At the ML-r²SCAN level, Mg2InCr3Te8 (space group R-3m) (at 300 K) shows a phonon thermal conductivity (κph) of 4.7 W/m·K. According to ML-r²SCAN, Ba5Ti4GeB10O30 (space group R-3, rhombohedral) (at 300 K) has a phonon thermal conductivity (κph) of 2.47 W/m·K. At the ML-r2SCAN+U level, Sn3Zn5Ti2Br12F18 (space group R-3, rhombohedral) (at 300 K) shows a phonon thermal conductivity (κph) of 0.90 W/m·K. According to ML-r2SCAN+rVV10, AlAcSrS4 (space group P21/m, monoclinic) (at 300 K) has a phonon thermal conductivity (κph) of 0.99 W/m·K.